Surrogate-model predictions

1. ZnTe (F-43m), lutetium migration by the interstitial mechanism, zinc-blende, charge +3: estimated r2SCAN migration barrier 1.33 eV
2. monoclinic ZrO2, Cl at an O site next to substitutional Sn on the Zr sublattice: estimated HSE06 neutral binding energy 1.14 eV
3. HfZrO4 (Pc), nearest-neighbour configuration of one La atom in place of a host Zr atom and Re on the Zr sublattice, an ordered alloy: ML-estimated HSE06 energy gain upon La_Zr(-1) + Re_Zr(-4) → La_Zr–Re_Zr(-5) -0.22 eV
4. SiGe (F-43m), Au migration by the interstitial mechanism, ordered zinc-blende, charge 0: ML-estimated HSE06 kinetic barrier to long-range diffusion 0.53 eV